Estimated by a model fitted to DFT

crystal, space group, system, method, remark, result
wurtzite gallium nitride, P63mc, niobium-for-gallium substitution adjacent to a tin-for-gallium substitution, ML-predicted HSE06, shallow levels aren't counted, (2+/+) double donor level above the valence band 2.22 eV
wurtzite aluminum nitride, -, tantalum-for-aluminum substitution adjacent to a tungsten-for-aluminum substitution, ML-HSE06, shallow levels aren't counted, (5+/4+) transition level above the valence band 0.82 eV
silicon-I, -, zinc at a substitutional site adjacent to an iron interstitial defect, ML-HSE06, shallow levels aren't counted, (0/-) acceptor level above the valence band 0.63 eV
monoclinic hafnium oxide, P21/c, carbon-for-oxygen substitution adjacent to a chromium interstitial defect, ML-HSE06, shallow levels aren't counted, (-/2-) double acceptor level above the valence band 4.51 eV